Neural-network predictions for materials that may not exist (not simulated directly):

| Crystal | Symmetry | Case | Theory | Remark | Result |
|---|---|---|---|---|---|
| amorphous Mo45S24Se31 | - | - | ML-r2SCAN+rVV10 | a learned potential made the glass | Young's modulus 66 GPa |
| La4Rh3 on AlGaN2(000-1) | - | - | ML-r²SCAN | - | specific interfacial energy 0.72 J/m² |
| amorphous As14S18Se44Te24 | - | - | ML-r2SCAN+rVV10 | a learned potential made the glass | formation energy E_f 0.06 eV atom⁻¹ |
| Y2C2Te | Cmcm, No. 63 | - | ML-r2SCAN+rVV10 | - | G-modulus 44.6 GPa |
| ZnCO3 | R-3c, No. 167 | Li replacing Zn, under the most favorable growth conditions for the defect | ML-r2SCAN with HSE06 band edges | further charges may be stable | E_form (EF at midgap) -0.55 eV |
| NaSbO3/BaTi0.75Hf0.25O3 heterojunction, coherently strained to (001)-oriented Ba0.5Pb0.5TiO3 | - | - | an ML model of a dielectric-dependent hybrid + SOC | this method failed a lab check | conduction band offset of BaHf0.25Ti0.75O3 with respect to NaSbO3 1.20 eV |
| GaAsO4 | C2/c | (021) surface, from the bulk band edges | ML-HSE06 | - | ionization potential (IP) 10.03 eV |
| MnMg6 | R-3m, No. 166 | - | ML-r²SCAN | - | estimated band gap 0.00 eV |
| amorphous Si41Al31Y28 oxynitride with 31% N | - | - | ML-r²SCAN | a learned potential made the glass | ε(0) 10.9 |
| 4H-SiC/a-Al0.6Nb0.4O1.9 interface | - | - | ML-r2SCAN with hybrid band edges | a learned potential made the glass; this method failed a lab check | conduction band offset of Al0.6Nb0.4O1.9 with respect to 4H-SiC 0.14 eV |
| Hf3P2Se | Cmmm | - | ML-r²SCAN | - | estimated band gap 0.00 eV |
| K2TlVCl6 | I4/m, No. 87 | - | ML-r2SCAN+U+rVV10 | - | mh* 3.4 mₑ |
| monolayer InSe/Rh(110) | - | - | ML-r2SCAN+rVV10 with HSE06 band edges | this method failed a lab check | Schottky barrier height for electrons 0.70 eV |
| ZrCr6W6O29 | P4/mmm, No. 123 | - | ML-r²SCAN | - | optical dielectric constant 5.71 |
| Imm2 Cu2SnTe3(010) on P4/nmm PbClF(001) | - | - | ML-r2SCAN+rVV10 | this method failed a lab check | work of separation 0.20 J/m² |
| BaTi0.75Sn0.25O3/PbSn0.75Hf0.25O3 heterojunction, coherently strained to (001)-oriented Ba0.5Pb0.5TiO3 | - | - | an ML model of a dielectric-dependent hybrid + SOC | this method failed a lab check | valence band offset of BaSn0.25Ti0.75O3 with respect to PbHf0.25Sn0.75O3 -0.62 eV |
| Y3InO6 | Pnnm | (011) surface | ML-r²SCAN | - | γ_surf 1.24 J/m² |
| Rb3CaMg2F9 | P-3m1, No. 164 | - | ML-HSE06 | - | estimated band gap 9.34 eV |
| SrMg8Hg3Se12 | P1, No. 1 | (111) slab | ML-r²SCAN | - | γ_surf 0.44 J/m² |
| NdNiP | P63/mmc, No. 194 | (21-30) slab | ML-PBEsol | - | workfunction 3.33 eV |
| BaSn/a-ZrO2 stack | - | - | ML-r²SCAN | a learned potential made the glass; this method failed a lab check | effective work function 3.54 eV |
| R-3m Bi2Se3(0001) contacted by Fm-3m YSb(100) | - | - | ML-r2SCAN+rVV10 with HSE06 band edges | this method failed a lab check | Schottky barrier height for electrons -0.90 eV |
| amorphous As9Ge27S64 | - | - | ML-r2SCAN+D3 | a learned potential made the glass | estimated E_gap (excl. tail states) 2.30 eV |
| amorphous SiO2–HfO2 dielectric stack incorporating a layer of Ga–Ce–O with cation fractions of 75% Ga and 25% Ce | - | - | ML-r²SCAN | a learned potential made the glass; this method failed a lab check; the HfO2 is largely crystalline | threshold voltage shift ΔVth -0.109 V |